Learned estimates of DFT results for real and hypothetical materials

ML-hybrid DFT (HSE06) predicts that melt-quenched amorphous 40.4La<sub>2</sub>O<sub>3</sub>·52.9SiO<sub>2</sub>·6.6Ta<sub>2</sub>O<sub>5</sub> (remark: a learned potential made the glass) has a predicted band gap E<sub>g</sub> including band-tail states of 5.49 eV.
ML-hybrid DFT (HSE06) gives amorphous Sb61La39 oxide (remark: a learned potential made the glass) a predicted band gap E<sub>g</sub> including band-tail states of 4.10 eV.
ML-hybrid DFT (HSE06) predicts that melt-quenched amorphous Ge<sub>14</sub>Se<sub>77</sub>S<sub>9</sub> (remark: a learned potential made the glass) has a predicted band gap excluding tail states of 2.40 eV.
ML-hybrid DFT (HSE06) gives amorphous La50Ti31S19 oxide (remark: a learned potential made the glass) a predicted band gap E<sub>g</sub> including band-tail states of 4.71 eV.
ML-hybrid DFT (HSE06) gives amorphous Ga16Si11Se62Te11 (remark: a learned potential made the glass) a predicted band gap excluding tail states of 1.95 eV.
ML-DFT (r2SCAN) predicts that melt-quenched amorphous Sr<sub>0.54</sub>Si<sub>0.46</sub>O<sub>0.991</sub>N<sub>0.313</sub> (remark: a learned potential made the glass) has a predicted band gap E<sub>g</sub> including band-tail states of 2.91 eV.
ML-DFT (r2SCAN) gives amorphous Ir54Mg24La22 oxynitride with 38% N (remark: a learned potential made the glass) a predicted band gap E<sub>g</sub> including band-tail states of 2.32 eV.
ML-hybrid DFT (HSE06) gives melt-quenched amorphous 40Ga<sub>2</sub>O<sub>3</sub>·20Y<sub>2</sub>O<sub>3</sub>·40MgO (remark: a learned potential made the glass) a predicted band gap E<sub>g</sub> including band-tail states of 4.49 eV.
ML-r²SCAN+D3 gives melt-quenched amorphous Si<sub>29</sub>S<sub>71</sub> (remark: a learned potential made the glass) a predicted band gap excluding tail states of 3.12 eV.
ML-hybrid DFT (HSE06) predicts that melt-quenched amorphous Ge<sub>20</sub>Sb<sub>13</sub>Se<sub>67</sub> (remark: a learned potential made the glass) has a predicted band gap excluding tail states of 2.22 eV.
ML-DFT (r2SCAN) gives amorphous Y48Al28Si24 oxynitride with 37% N (remark: a learned potential made the glass) a predicted band gap E<sub>g</sub> including band-tail states of 3.18 eV.
ML-r²SCAN+D3 predicts that melt-quenched amorphous Ge<sub>24</sub>Te<sub>37</sub>Se<sub>39</sub> (remark: a learned potential made the glass) has a predicted band gap excluding tail states of 1.24 eV.
ML-DFT (r2SCAN) gives melt-quenched amorphous 66.7SiO<sub>2</sub>·19.3Al<sub>2</sub>O<sub>3</sub>·14Y<sub>2</sub>O<sub>3</sub> (remark: a learned potential made the glass) a predicted band gap E<sub>g</sub> including band-tail states of 4.63 eV.
ML-DFT (r2SCAN) gives melt-quenched amorphous 47.3Y<sub>2</sub>O<sub>3</sub>·21.4Al<sub>2</sub>O<sub>3</sub>·21.4SiO<sub>2</sub>·9.8Ta<sub>2</sub>O<sub>5</sub> (remark: a learned potential made the glass) a predicted band gap E<sub>g</sub> including band-tail states of 4.23 eV.
ML-DFT (r2SCAN) gives amorphous As68Ti27Sc5 oxynitride with 10% N (remark: a learned potential made the glass) a predicted band gap E<sub>g</sub> including band-tail states of 2.46 eV.
ML-hybrid DFT (HSE06) gives melt-quenched amorphous Si<sub>0.62</sub>Y<sub>0.23</sub>Ti<sub>0.15</sub>O<sub>0.982</sub>N<sub>0.602</sub> (remark: a learned potential made the glass) a predicted band gap E<sub>g</sub> including band-tail states of 3.33 eV.
ML-DFT (r2SCAN) gives amorphous La71Si24Ta5 oxynitride with 14% N (remark: a learned potential made the glass) a predicted band gap E<sub>g</sub> including band-tail states of 3.34 eV.
ML-DFT (r2SCAN) predicts that melt-quenched amorphous La<sub>0.53</sub>Si<sub>0.47</sub>O<sub>0.941</sub>N<sub>0.529</sub> (remark: a learned potential made the glass) has a predicted band gap E<sub>g</sub> including band-tail states of 3.06 eV.
ML-r²SCAN+D3 gives melt-quenched amorphous Si<sub>12</sub>As<sub>9</sub>Se<sub>79</sub> (remark: a learned potential made the glass) a predicted band gap excluding tail states of 1.79 eV.
ML-r²SCAN+D3 predicts that melt-quenched amorphous Si<sub>10</sub>As<sub>58</sub>Te<sub>17</sub>Se<sub>15</sub> (remark: a learned potential made the glass) has a predicted band gap excluding tail states of 1.33 eV.
ML-r²SCAN+D3 gives melt-quenched amorphous Ge<sub>25</sub>Si<sub>12</sub>Sb<sub>14</sub>S<sub>49</sub> (remark: a learned potential made the glass) a predicted band gap excluding tail states of 1.67 eV.
ML-DFT (r2SCAN) predicts that melt-quenched amorphous 71.4Al<sub>2</sub>O<sub>3</sub>·10.5La<sub>2</sub>O<sub>3</sub>·8.6Sc<sub>2</sub>O<sub>3</sub>·9.5SiO<sub>2</sub> (remark: a learned potential made the glass) has a predicted band gap E<sub>g</sub> including band-tail states of 4.18 eV.
ML-r²SCAN+D3 gives melt-quenched amorphous Ge<sub>15</sub>Si<sub>4</sub>Te<sub>81</sub> (remark: a learned potential made the glass) a predicted band gap excluding tail states of 0.95 eV.
ML-hybrid DFT (HSE06) gives melt-quenched amorphous 70.8SiO<sub>2</sub>·24.2Al<sub>2</sub>O<sub>3</sub>·5SrO (remark: a learned potential made the glass) a predicted band gap E<sub>g</sub> including band-tail states of 5.71 eV.
ML-DFT (r2SCAN) gives melt-quenched amorphous Ga<sub>0.75</sub>Sr<sub>0.15</sub>Ti<sub>0.1</sub>O<sub>0.932</sub>N<sub>0.362</sub> (remark: a learned potential made the glass) a predicted band gap E<sub>g</sub> including band-tail states of 2.59 eV.
ML-hybrid DFT (HSE06) gives amorphous Si78La14Ti8 oxide (remark: a learned potential made the glass) a predicted band gap E<sub>g</sub> including band-tail states of 5.09 eV.
ML-hybrid DFT (HSE06) predicts that amorphous Ge37Si14Sb4S26Te19 (remark: a learned potential made the glass) has a predicted band gap excluding tail states of 1.68 eV.
ML-DFT (r2SCAN) gives amorphous Sb87La13 oxynitride with 8% N (remark: a learned potential made the glass) a predicted band gap E<sub>g</sub> including band-tail states of 2.36 eV.
ML-r²SCAN+D3 predicts that melt-quenched amorphous Ga<sub>13</sub>Ge<sub>18</sub>Te<sub>28</sub>Se<sub>41</sub> (remark: a learned potential made the glass) has a predicted band gap excluding tail states of 1.26 eV.
ML-hybrid DFT (HSE06) predicts that amorphous Si69Mg31 oxynitride with 8% N (remark: a learned potential made the glass) has a predicted band gap E<sub>g</sub> including band-tail states of 4.85 eV.
ML-hybrid DFT (HSE06) gives melt-quenched amorphous Si<sub>0.82</sub>Sc<sub>0.18</sub>O<sub>1.663</sub>N<sub>0.164</sub> (remark: a learned potential made the glass) a predicted band gap E<sub>g</sub> including band-tail states of 4.91 eV.
ML-hybrid DFT (HSE06) gives amorphous As68Ta17Al15 oxynitride with 34% N (remark: a learned potential made the glass) a predicted band gap E<sub>g</sub> including band-tail states of 3.19 eV.